Estimates, from a fitted model

Columns: ML-estimated band gap energy [eV]; ML-estimated highest Raman-active frequency [THz]; ML-estimated melting temperature [K]; ML-estimated thermal conductivity k [W/(m K)]
AuIO, 1.24 17 716 1.31
Cs2Sn0.89Al0.12Cl5.88, 4.33 11 764 0.68
Cd0.77Hg0.23Te, 0.77 4.6 1175 1.33
Co3LiSn2N6, 1.08 23 1469 11.3
Ag0.95Cu0.05CdAlTe3, 1.82 9.5 1114 0.76
Ga0.832In0.168As0.23Sb0.77, 0.57 7.4 979 4.98
Ag0.75Na0.25InTe2, 0.92 5.8 929 0.62
Cl2 O10 Se4 Zn3, 4.68 24 792 1.51
In0.3Ga0.7As0.9P0.1, 1.20 10 1254 5.7
GaAs0.8Bi0.2, 0.50 8.0 1107 6.3
Cl2 Nd3 P1 S5, 2.84 14 1319 0.99
Sr0.93Ca0.07FeO2, 1.81 18 1829 3.24
Lu2Cd0.97Hg0.03S4, 2.45 10 1795 2.89
Ga0.91In1.09Se3, 2.11 8.4 1124 1.02
Zr0.62Sc0.38O1.9259, 5.02 23 2593 3.85
Al3 F12 O9 Pd7 Rb5, 2.04 22 1193 2.40